Calculated results with some random noise added

ordered Hf0.5Zr0.5O2 (#7), pair made of a vacant O site and an interstitial H atom, ordered alloy structure / approximate HSE06 hybrid DFT (remark: the atom fills the vacancy) / (+1/-1) level relative to the valence band maximum: 4.55 eV
elemental silicon-I, pair made of a substitutional In dopant and a substitutional Sn dopant / approximate HSE06 hybrid DFT (remark: at or just beyond a band edge in HSE06) / (+1/0) level relative to the valence band maximum: -0.2 eV
monoclinic HfO2 (P21/c), interstitial H next to interstitial N / approximate HSE06 hybrid DFT (remark: H_i–N_i(-2) can rearrange into a lower defect; the host may rearrange around H_i–N_i(-2); H_i–N_i can rearrange into a lower defect) / (0/-2) level relative to the valence band maximum: 3.25 eV
alpha-Al2O3 (R-3c), F on O's site next to a vacancy of Al / approximate HSE06 hybrid DFT (remark: the host may rearrange around F_O–v_Al(+1)) / (+1/0) level relative to the valence band maximum: 1.4 eV